# Output of a DFT surrogate for possibly hypothetical materials (not simulated directly)

ML-r2SCAN meta-GGA run on Sc₃AgTl₂ (space group P4/mmm) finished: bulk elastic modulus = 76 GPa
ML-r2SCAN meta-GGA run on Sr₂MgAu₃S₄ (space group P-4m2) finished: bulk elastic modulus = 63 GPa
ML-r2SCAN meta-GGA run on Ti2Ru2Ag2InGa (space group P-4m2) finished: bulk elastic modulus = 157 GPa
ML-r2SCAN+rVV10 run on InGaSeS (space group P312) finished: bulk elastic modulus = 28.7 GPa